Estimates, from a fitted model

For each compound: ML-estimated lattice constant a [Å]; ML-estimated Debye temperature [K]; ML-estimated incompressibility [GPa]; ML-estimated volume per atom V₀ [Å³]
P31 RbErH4 5.591 250 23 16.51
CeNiSb (F4̄3m, No. 216) 5.515 260 80 22.9
S₂TeY₂ (P3̄m1, No. 164) 4.370 250 56 27.6
CHf₄Ni₂ (Fd3̄m, No. 227) 11.66 260 170 15.82
Ca₁₁.₀₅Ba₁.₉₅Al₆N₁₂H₈ (P6₃/m, No. 176) 7.04 490 79 14.17
AuLu₄Mg (F4̄3m, No. 216) 11.86 180 65 25.6
Ir₂LiO₈V₃ (Fd3̄m, No. 227) 9.62 410 180 10.60
Bi₂O₆V₃ (P6₃/mcm, No. 193) 6.39 310 120 13.07
P-3 FeAs3F18 7.48 210 15 13.79
Pr₇Ni₆.₄₉Ge₁.₅₁In₆ (P6/m, No. 175) 8.91 240 77 21.5
BeBi₂Sr (I4/mmm, No. 139) 4.401 170 40 28.2
HB(CN)₄ (I4₁/a, No. 88) 5.934 230 11 14.78
In₂O₂Te (I4/mmm, No. 139) 3.979 240 69 18.74
As₂ZnZr (P3m1, No. 156) 3.921 290 78 20.8
I4/mmm LuO 4.374 340 160 13.12
CrRu₂Si (Fm3̄m, No. 225) 5.779 530 270 12.70
CEr₂N₂O₂ (P3̄m1, No. 164) 3.752 310 130 13.65
R-3 HoMo6Te8 10.39 210 60 24.2
AlCr₀.₇₇Fe₀.₂₃Co₂ (Fm3̄m, No. 225) 5.958 460 200 11.85
Pd₀.₁₄Au₀.₈₆ (Fm3̄m, No. 225) 6.45 180 180 16.57
AlFeHo (P6₃/mmc, No. 194) 5.977 310 90 18.36
BCl₂CoO₃Sr (P6₃/m, No. 176) 6.018 330 51 15.70
Ag₂GePdSe₄ (I4̄2m, No. 121) 6.50 170 48 23.6
Ag₂Ni₂Pr (I4/mmm, No. 139) 4.287 230 90 17.74